Machine-learning estimates, not calculations

Task: estimate the ML-HSE06 hybrid DFT result for migration of the Te_Se–V_Se pair in zinc-blende ZnSe (space group F-43m, cubic) (net charge 0).
Answer: migration barrier 2.46 eV

Q: What does ML-r2SCAN meta-GGA give for Co interstitial migration in garnet Al5Y3O12 (space group Ia-3d, cubic) (singly positive)?
A: The migration barrier is 0.62 eV.

Task: estimate the estimated r2SCAN meta-GGA result for Nb interstitial migration in zinc-blende GaP (space group F-43m, cubic) (triply positive).
Answer: migration barrier 1.56 eV

Task: estimate the ML-HSE06 hybrid DFT result for Hf migration by the interstitial mechanism in ZnTe (space group F-43m) (zinc-blende, charge +2).
Answer: migration barrier 1.59 eV

Task: estimate the surrogate r2SCAN meta-GGA result for Se interstitial migration in α-quartz GeO2 (space group P3_121, trigonal) (doubly positive).
Answer: migration barrier 1.01 eV

Q: What does surrogate r2SCAN meta-GGA give for Mo interstitial migration in tetragonal SnO (space group P4/nmm, tetragonal) (singly positive)?
A: The migration barrier is 1.13 eV.

Q: What does ML-estimated r2SCAN meta-GGA give for C migration by the interstitial mechanism in Si2N2O (space group Cmc21) (orthorhombic, charge 0)?
A: The migration barrier is 2.08 eV.

Q: What does surrogate r2SCAN meta-GGA give for Pd migration by the interstitial mechanism in GaAs (space group F-43m) (zinc-blende, charge +2)?
A: The migration barrier is 0.61 eV.

Task: estimate the ML-estimated r2SCAN meta-GGA result for W interstitial migration in 3C-SiC (space group F-43m, cubic) (doubly positive).
Answer: migration barrier 2.2 eV